| Crystal | Theory | Remark | Electron Schottky barrier [eV] |
|---|---|---|---|
| Pd3S(001) [Cmcm]/TiO2(100) [P4_2/mnm] contact | ML-r²SCAN+rVV10 with HSE06 band edges | this method failed a lab check | 0.50 |
| P-3m1 Sb2Te(0001) on R-3m NiCl2(0001) | ML-r²SCAN+rVV10 with HSE06 band edges | this method failed a lab check | 1.06 |